ML estimates for materials that may not exist (not simulated directly):

B-type pentoxide-type Nb2O5 (100)–Os (0001) interface / ML-r²SCAN+rVV10 with HSE06 band edges / n-type Schottky barrier height: 0.87 eV
TaTe3 (P21/m, monoclinic) / ML-r²SCAN+rVV10 / E_f: -0.33 eV per atom
IrO2 (110) deposited on MgAl2O4 (110) / ML-r²SCAN+rVV10 with HSE06 band edges (remark: this method failed a lab check) / n-type Schottky barrier height: 4.69 eV
InGa3O6 (P312) / ML-HSE06 hybrid DFT / ε∞: 3.78
HfNbP2 (P4/mmm) / ML-r²SCAN+rVV10 / modulus of rigidity: 80 GPa
amorphous SiO2/HfO2 with a dipole layer of Te oxide (10.9×10¹⁴ cations/cm²) / ML-r2SCAN meta-GGA (remark: a learned potential made the glass; this method failed a lab check; the HfO2 is largely crystalline) / change in threshold voltage: -0.913 V
Pnma LaYO3(100) on Im-3m W(111) / ML-r²SCAN+rVV10 (remark: this method failed a lab check) / work of separation (WoS): 2.28 J m-2
SrCd2 (Imma) / ML-r2SCAN meta-GGA / modulus of rigidity: 15.3 GPa
NiBi2–BP (001) interface / ML-r²SCAN with HSE06 band edges (remark: this method failed a lab check) / n-type Schottky barrier height: 1.20 eV
Sc4P2Se (R-3m, rhombohedral) / ML-r2SCAN meta-GGA / plasma frequency ωp: 2.51 eV
non-crystalline Te52Se24Ge13S11 / ML-r²SCAN+rVV10 (remark: a learned potential made the glass) / formation energy per atom (E_form): 0.00 eV per atom
Sr3BiN (110)/CaMoO4 (001) / ML-r²SCAN+rVV10 (remark: this method failed a lab check) / work of separation (WoS): 0.65 J m-2
film of As2Te3 (001) on InP (100), fit 4 / ML-r²SCAN+rVV10 with HSE06 band edges / band offset VBM(film) − VBM(substrate): 0.33 eV
SrHfxGe1−xO3 (x = 0.5)–BiAlO3 heterointerface grown on SrTiO3(001) / an ML model of a dielectric-dependent hybrid + spin-orbit coupling (remark: this method failed a lab check) / band offset VBM(first layer) − VBM(second layer): -1.08 eV
KGe(C2O4)Br(1 1 1) slab (P21/c, monoclinic), from the bulk band edges / ML-r²SCAN+rVV10 / IP: 6.14 eV
non-crystalline ZrO2-Al2O3-HfO2 (molar ratio 62.7:18.3:18.9) / ML-r²SCAN+rVV10 (remark: a learned potential made the glass) / modulus of elasticity: 146 GPa
TaV5Hf6 (P2/m, monoclinic) / ML-r2SCAN meta-GGA / plasma frequency ωp: 2.03 eV
Ba3Eu2MoO9 (C2/m, monoclinic) / ML-r2SCAN meta-GGA / E_f: -2.97 eV per atom
non-crystalline B65F35 (ρ = 1.469 g/cm³) / ML-r²SCAN+rVV10 (remark: a learned potential made the glass) / modulus of elasticity: 60 GPa
Cu10Mg2Sb4Se13 (I-42m) / ML-r2SCAN meta-GGA / E_f: -0.36 eV per atom
K3BaNp2O9 (P3m1, trigonal) / ML-r²SCAN+U / E_f: -2.72 eV per atom
1L-α-In2Se3 (tetrahedral In down) on a Ru (0001) electrode / ML-r²SCAN+rVV10 with HSE06 band edges (remark: this method failed a lab check) / n-type Schottky barrier height: 0.15 eV
P63/mmc Ti3Al(0001) on R3m MoS2(0001) / ML-r²SCAN+rVV10 with HSE06 band edges (remark: this method failed a lab check) / n-type Schottky barrier height: 0.64 eV
InCo8Ni7Pt8Rh8 (Cm, monoclinic) / ML-r2SCAN meta-GGA / plasma frequency ωp: 4.12 eV